Estimates only: a machine-learned model predicted what each named method would give, and no value below is a calculation or measurement. Some random noise has been added.

With the surrogate r2SCAN meta-GGA functional, the segregation energy (energy change on moving the dopant from inside the semiconductor to its most stable interface site) for In on a host lattice site at the interface between Sc₅Si₃ and Si(111) (remark: an idealized interface) works out to -0.5 eV.
When a defect pair of Nb replacing Si and Se replacing Ge (Nb<sub>Si</sub>–Se<sub>Ge</sub>) in zinc-blende Si<sub>0.5</sub>Ge<sub>0.5</sub> (F-43m, ordered arrangement of the alloy atoms) is treated with surrogate HSE06 hybrid DFT, the binding energy (positive if they attract) (between neutral defects) is 1.6 eV.
With the surrogate HSE06 hybrid DFT functional, the binding energy of the complex (positive = bound) for neutral defects for the Pt–Pd complex (Pt$_{i}$–Pd$_{i}$) in diamond cubic Si (Fd$\bar{3}$m, No. 227) works out to 0.86 eV.
In surrogate HSE06 hybrid DFT, the neutral-pair binding energy (positive when the pair is more stable than its separate neutral parts) associated with Pt substituting for Te as a nearest neighbour of the Y_Te substitutional defect in ML MoTe₂ is 1.22 eV.
For the binding energy (positive if they attract) (between neutral defects) for Ru on Si's site next to interstitial Na in zinc-blende SiGe (F-43m, an ordered alloy), the surrogate HSE06 hybrid DFT value is 1.4 eV.
The surrogate r2SCAN meta-GGA result for the interfacial work of separation of the Co(0001)/In₂O₃(112̄0) (corundum structure) boundary decorated with Al at an areal density of 3.6 nm^-2 (remark: not checked against measurements) is 1.5 J m-2.
If you need the binding energy Eb (neutral pair from neutral constituents, positive = bound) for a vacancy of Mg next to Ti on Mg's site in MgO (Fm-3m), surrogate HSE06 hybrid DFT gives 5.9 eV.
According to surrogate HSE06 hybrid DFT, the binding energy (positive if they attract) (between neutral defects) for substitutional Be complexed with substitutional B in germanium equals -0.1 eV.
